Learned estimates of DFT results (not simulated directly):

Calculations on the (10-13) surface plane of Mn2CuSnPd3Ru in P6_3/mmc, No. 194 with ML-r2SCAN meta-GGA yield a γ_surf of 1.57 J m-2.

Calculations on glassy (SnO2)0.808(HfO2)0.155(In2O3)0.036 with ML-r2SCAN meta-GGA (remark: a learned potential made the glass) yield an ε(0) of 15.3.

Calculations on the (130) surface of Zr3ScN in Cmcm with ML-RPBE yield a carbon adsorption energy calculated with the RPBE functional of 0.34 eV.

With ML-r2SCAN with HSE06 band edges, we obtain for ZrW2 on AlN(10-10) (remark: this method failed a lab check) a Φ_Bn of 2.63 eV.

Calculations on the Mo (110)/baddeleyite-type ZrO2 (111) interface with ML-r2SCAN+rVV10 (remark: this method failed a lab check) yield a work of separation W_sep of 1.86 J m-2.

With ML-HSE06 on a learned potential's paths, we obtain for S vacancy hopping in S in P3_121, No. 152 (path: the easiest) a migration barrier of 0.69 eV.

Calculations on Cu2CdSnS4 in I-4, No. 82 with ML-r2SCAN meta-GGA yield an ε_inf of 10.1.

With ML-r2SCAN meta-GGA, we obtain for the (011) surface of CrPd4Au3 in Pmma a work function φ of 4.88 eV.